Estimates for ideal, clean interfaces

- Fm-3m K2Pt(111) on P42/mnm TiO2(101): ML-predicted r2SCAN+rVV10 work of separation 0.58 J/m²
- F-43m InP(110) on a Pnma SrZrO3(001) substrate: ML-predicted r2SCAN+rVV10 work of separation 1.25 J/m²
- Si-terminated W5Si3(110)–Pb(111) interface: ML-predicted r2SCAN+rVV10 (remark: this method has passed no lab check, and failed one on pairs that react) work of separation 1.15 J/m²
- P4/mmm TaRu(110) on a R-3m YOF(01-12) substrate: ML-predicted r2SCAN+rVV10 (remark: this method failed a lab check: work of separation) work of separation 1.71 J/m²
- P6/mmm TaB2(10-11) on R-3m KErTe2(0001): ML-predicted r2SCAN+rVV10 (remark: this method failed a lab check: work of separation) work of separation 0.33 J/m²
- Im-3m Li(110) on a P63/mmc Nb4AlC3(0001) substrate: ML-predicted r2SCAN+rVV10 work of separation 2.17 J/m²
- I41/amd YSi2(101) on a Pm-3m TiIr3(110) substrate: ML-predicted r2SCAN+rVV10 work of separation 4.92 J/m²
- Pm-3m ScAl3(100) on a P63/mmc Cr2AlC(0001) substrate: ML-predicted r2SCAN+rVV10 work of separation 4.41 J/m²
- Fm-3m Th(100) on Fm-3m YH2(110): ML-predicted r2SCAN+rVV10 work of separation 1.9 J/m²
- P-4m2 InGaSb2(100) [zincblende (110)] on I-42d CuGaS2(110): ML-predicted r2SCAN+rVV10 work of separation 0.52 J/m²
- P6/mmm ThNi2(10-10) on a Fm-3m K2PtCl6(110) substrate: ML-predicted r2SCAN+rVV10 (remark: this method failed a lab check: work of separation) work of separation 2.48 J/m²
- Im-3m W(110) on P-3m1 PtTe2(0001): ML-predicted r2SCAN+rVV10 work of separation 2.07 J/m²
- P4/nmm BaHfN2(001) on Fm-3m KBr(100): ML-predicted r2SCAN+rVV10 work of separation 0.32 J/m²
- P42/mnm IrO2(100) on a P4/mbm Nb3B2(110) substrate: ML-predicted r2SCAN+rVV10 work of separation 5.69 J/m²
- Pm-3n W(100) on a Fm-3m NaCl(100) substrate: ML-predicted r2SCAN+rVV10 (remark: this method failed a lab check: work of separation) work of separation 0.55 J/m²
- P63/mmc Co(10-10) on Pnma SrNbO3(010): ML-predicted r2SCAN+rVV10 work of separation 3.01 J/m²
- Pnma MoO3(100) on a R-3m CaCN2(01-12) substrate: ML-predicted r2SCAN+rVV10 work of separation 0.49 J/m²
- Cmcm CaAg(010) on a P6222 NbSi2(10-10) substrate: ML-predicted r2SCAN+rVV10 work of separation 2.09 J/m²
- P63/mmc Ru(10-10) on P63/mmc Hf(10-10): ML-predicted r2SCAN+rVV10 work of separation 5.64 J/m²
- P4/mbm V3B2(110) on a Fddd Sc2Te3(001) substrate: ML-predicted r2SCAN+rVV10 (remark: this method failed a lab check: work of separation) work of separation 2.19 J/m²
- Pm-3m PbTiO3(110) on a R-3m NaRhO2(0001) substrate: ML-predicted r2SCAN+rVV10 work of separation 1.03 J/m²
- Fd-3m YPt2(111) on a P-31m Ta2N(0001) substrate: ML-predicted r2SCAN+rVV10 work of separation 5.33 J/m²
- P6222 NbGe2(10-10) on a Pm-3n V3Sb(110) substrate: ML-predicted r2SCAN+rVV10 work of separation 5.16 J/m²
- F-43m AlSb(110) on a Fm-3m BaSe(100) substrate: ML-predicted r2SCAN+rVV10 work of separation 0.35 J/m²
- F-43m InSb(111)A on a R-3m KLaTe2(0001) substrate: ML-predicted r2SCAN+rVV10 work of separation 0.4 J/m²
- P21/m Ta2Se3(10-1) on Fd-3m Bi2Ir2O7(100): ML-predicted r2SCAN+rVV10 work of separation 0.77 J/m²
- Pm-3m YMg(111) on a P63/mmc Tm(0001) substrate: ML-predicted r2SCAN+rVV10 work of separation 2.11 J/m²
- P-3m1 Ag2F(01-11) on Immm LiC(101): ML-predicted r2SCAN+rVV10 (remark: this method failed a lab check: work of separation) work of separation 0.83 J/m²
- I4/mcm BaTe2(100) on a R-3m Ba2PCl(10-14) substrate: ML-predicted r2SCAN+rVV10 work of separation 0.71 J/m²
- Fm-3m ScSe(100) on a Cmce Bi2TeO6(010) substrate: ML-predicted r2SCAN+rVV10 (remark: this method failed a lab check: work of separation) work of separation 3.18 J/m²
- F-43m BP(100) on a Fm-3m SnF3(100) substrate: ML-predicted r2SCAN+rVV10 work of separation 1.26 J/m²
- P63/mmc PtSb(10-10) on R-3m PtTe(0001): ML-predicted r2SCAN+rVV10 work of separation 0.54 J/m²